Estimates, from a fitted model

For each compound: ML-estimated volume per atom [Å³]; ML-estimated formation energy [eV/atom]; ML-estimated Debye temperature [kelvin]; ML-estimated room-temperature thermal conductivity [W/(m K)]
Si4H3BrO2, 17.6 -0.82 276 3.6
Sc5Se5Cl (#11), 21 -1.90 321 7.9
K23Sn9Au11.9Cu0.1, 34 -0.35 141 0.74
CdIn4As8H6, 20 -0.03 203 2.0
Si14O14Cl2N2Sn4Rh, 17.2 -1.79 386 2.7
Hg3N2, 18.4 0.44 140 3.1
Tb4GaBiS9, 22 -1.74 269 0.8
Li9V7Co3H6O22, 9.0 -2.11 544 2.6